Rough figures, taken from calculations and perturbed at random

approximate DFT-HSE06 run on InGaZnO4 (P2/m), Al on Ga's site next to Li on Zn's site, an ordered alloy finished: transition level above valence band (+1/0) = 0.13 eV
approximate DFT-HSE06 run on monoclinic HfO₂, lutetium at the hafnium position (Lu(Hf)) finished: transition level above valence band (+1/0) = 0.21 eV
approximate DFT-HSE06 run on monoclinic ZrO₂ (P2₁/c, No. 14), carbon-tantalum pair (C(O)–Ta(Zr)) (remark: at or just beyond a band edge in HSE06) finished: transition level above valence band (-1/-2) = 5.69 eV